Sample: CsKEuCl3Br. Known ML-estimated shear modulus: 8.6 GPa.

props['LiPt13C2']['ML-estimated shear modulus'] = '63 GPa'

ML-estimated rigidity modulus of O4Rb4Si is 12.5 gigapascals at RT.

The ML-estimated shear modulus of Li2SmAg2BrO3 is 25 GPa.